Surrogate-model predictions

## Be(0001) bonded to ZrO2(001) (baddeleyite type)
surrogate r²SCAN+rVV10 results
remark: this method failed a lab check: a work of adhesion's change between two substrates
ideal work of separation (W_sep): 1.56 J/m2

## Co2FeAl(111) on a ThO2(111) substrate
surrogate r²SCAN+rVV10 results
remark: this method failed a lab check: work of separation
separation work: 2.23 J/m2

## LaMg(100) on a bcc W(111) substrate
surrogate r²SCAN+rVV10 results
separation work: 3.23 J/m2

## Fd-3m HfMo2(100) on Fm-3m RbCl(100)
surrogate r²SCAN+rVV10 results
remark: this method failed a lab check: work of separation
separation work: 0.66 J/m2

## InP(100) on a tetragonal BaTiO3(100) substrate
surrogate r²SCAN+rVV10 results
separation work: 1.22 J/m2

## Mo3Ge(111) on a PtAl(111) substrate
surrogate r²SCAN+rVV10 results
separation work: 4.35 J/m2

## Cu2GeTe3(010) on an YB12(110) substrate
surrogate r²SCAN+rVV10 results
separation work: 1.57 J/m2

## CuAu(001) on a MgSb2O6(001) substrate
surrogate r²SCAN+rVV10 results
remark: this method failed a lab check: work of separation
separation work: 2.6 J/m2